Machine-learning estimates, not calculations

We ran surrogate r2SCAN+rVV10 on Pm-3m NbIr3(110) on C2/c BiO2(100) (remark: this method failed a lab check: work of separation) and found that its work of separation is 3.33 J/m².